Estimates, from a fitted model

# ML-estimated static dielectric constant; ML-estimated enthalpy of formation from the elements [eV/atom]
Li4LuScO5 | 15 -2.95
Eu3ReO8 | 18 -2.94
PrErO3 | 23 -3.84
Li8Pt3Pb7O18 | 25 -1.39
Fe4Si3O12 | 11 -2.36
Gd2MgSnO6 | 17 -3.16
Ba2CuSi3Ge2O13 | 7.9 -2.71
ClLiO3 | 5.7 -0.78
Y5Cl7 | 10 -2.09
R-3 SbPb2CO6 | 31 -1.46
P312 RbSiIO6 | 6.4 -1.59
PrV4HS12 | 13 -0.95
LiMg0.99Zn0.01PO4 | 7.3 -2.89
P2_12_12 Te3Ir2O11 | 14 -0.99
KI0.08F0.92 | 5.4 -2.85
SrCu2Ge4Se2O17 | 7.5 -1.53
YbEu2Ti3NbO12 | 45 -3.44
CdIBr | 10 -0.88
FeSnMo3O12 | 10 -1.88
CeTaGeO6 | 25 -3.01
CaMg2Ti3As2O14 | 15 -2.75
Se0.08Te0.92 | 43 -0.02
europium orthotantalate (EuTaO4) (I4_1/amd) | 18 -3.43
Sr2NiGe2O7 | 9 -2.40